Output of a DFT surrogate for possibly hypothetical materials.

Hf<sub>2</sub>CuGa<sub>3</sub> (space group Cm, no. 8)
functional: ML-r2SCAN
estimated band gap: 0.00 eV

(102)-oriented La<sub>4</sub>Be<sub>4</sub>CuNi<sub>7</sub>Pb surface (space group P4/mmm, no. 123)
functional: ML-PBEsol
surface energy γ: 1.22 J/m^2

crawfordite (Na<sub>3</sub>Sr(CO<sub>3</sub>)(PO<sub>4</sub>))
functional: ML-r2SCAN
static dielectric constant ε<sub>0</sub>: 7.7

C<sub>10</sub>H<sub>18</sub>S<sub>5</sub> (space group C2, no. 5)
functional: ML-HSE06
estimated band gap: 3.95 eV